Approximate values: calculated results with some random noise added.

When a nearest-neighbor Al_{Ga}–F_{i} pair in α-gallium mononitride (remark: Al_Ga–F_i can rearrange into a lower defect; F_i can rearrange into a lower defect) is treated with approximate DFT-r2SCAN, the Eb ((Al_{Ga}-F_{i})′ from Al_{Ga}^× + F_{i}′, isolated defects minus complex) is about 0.4 eV.
Entry for a nearest-neighbor Na_{Zn}–Li_{i} pair in B4 zinc monoxide (remark: a level of Na_Zn may be missing): approximate DFT-HSE06 Eb (Fermi energy at mid-gap, isolated defects minus complex) = about 0.82 eV.
This section concerns a nearest-neighbor Ca_{Al}–V_{Al} pair in alpha-aluminum(III) oxide (remark: Ca_Al–v_Al(0) can rearrange into a lower defect; Ca_Al–v_Al can rearrange into a lower defect; the host may rearrange around v_Al(+1); v_Al can rearrange into a lower defect), whose Eb ((Ca_{Al}-V_{Al})^× from Ca_{Al}′ + V_{Al}^•, isolated defects minus complex) in approximate PBE0 is 1.58 eV.
The short answer is that the approximate PBE0 Eb ((Al_{Mg}-H_{i})^•• from Al_{Mg}^• + H_{i}^•, isolated defects minus complex) for a nearest-neighbor Al_{Mg}–H_{i} pair in magnesium monoxide (Fm-3m) is -0.2 eV.
The predicted Eb ((Cl_{Se}-H_{i})^•• from Cl_{Se}^• + H_{i}^•, isolated defects minus complex) for a nearest-neighbor Cl_{Se}–H_{i} pair in zinc blende ZnSe (remark: Cl_Se–H_i(+2) is lower with its parts further apart), using approximate DFT-r2SCAN, is about -0.26 eV.
The Eb ((H_{i}-O_{i})′′′ from H_{i}′ + O_{i}′′, isolated defects minus complex) obtained with approximate DFT-r2SCAN for a nearest-neighbor H_{i}–O_{i} pair in C-type yttrium sesquioxide is -0.2 eV.
The table lists the approximate DFT-HSE06 Eb (Fermi energy at the conduction band edge, isolated defects minus complex) for a nearest-neighbor Al_{Si}–Al_{Si} pair in c-elemental silicon as -1.03 eV.
We consider a nearest-neighbor Sn_{Hf}–V_{O} pair in m-hafnium(IV) oxide, for which the approximate DFT-HSE06 Eb ((Sn_{Hf}-V_{O})′′ from Sn_{Hf}′′ + V_{O}^×, isolated defects minus complex) is about 0.86 eV.
This section concerns O on N's site next to Si on Al's site in wurtzite AlN (P63mc), whose Eb ((O_{N}-Si_{Al})^•• from O_{N}^• + Si_{Al}^•, isolated defects minus complex) in approximate DFT-HSE06 is -1.30 eV.
The approximate DFT-HSE06 prediction for the Eb (Fermi energy at the conduction band edge, isolated defects minus complex) of a nearest-neighbor Hf_{Al}–La_{Al} pair in alpha-aluminum(III) oxide (remark: some electrons of Hf_Al–La_Al(-2) may be the host's own; the host may rearrange around Hf_Al–La_Al(-2); some electrons of Hf_Al(-2) may be the host's own) is 0.46 eV.
Applied to a nearest-neighbor C_{N}–S_{N} pair in boron nitride (F-43m), approximate DFT-HSE06 gives the Eb (Fermi energy at mid-gap, isolated defects minus complex) as 1.15 eV.
Going by approximate DFT-r2SCAN, the Eb ((Ti_{Si}-V_{N})^• from Ti_{Si}^× + V_{N}^•, isolated defects minus complex) for a nearest-neighbor Ti_{Si}–V_{N} pair in β-trisilicon tetranitride (P63/m) should be 0.4 eV.
For Be on Al's site next to Zn on Al's site in wurtzite AlN (P63mc), the Eb ((Be_{Al}-Zn_{Al})′′ from Be_{Al}′ + Zn_{Al}′, isolated defects minus complex) expected from approximate DFT-HSE06 is -0.3 eV.
Estimated Eb ((Sc_{Mg}-V_{O})^••• from Sc_{Mg}^• + V_{O}^••, isolated defects minus complex) for a nearest-neighbor Sc_{Mg}–V_{O} pair in rock salt magnesium monoxide (approximate DFT-r2SCAN): -1.15 eV.
Approximate DFT-HSE06 predicts the Eb (Fermi energy at the valence band edge, isolated defects minus complex) for a nearest-neighbor Zn_{Ga}–V_{In} pair in indium gallium zinc oxide (P2/m, alloy with ordered site occupancy) (remark: Zn_Ga–v_In(+1) can rearrange into a lower defect; the host may rearrange around Zn_Ga–v_In(+1); a lower state of Zn_Ga–v_In(+1) may be missing; Zn_Ga–v_In can rearrange into a lower defect; the host may rearrange around v_In(0)) to be 0.88 eV.
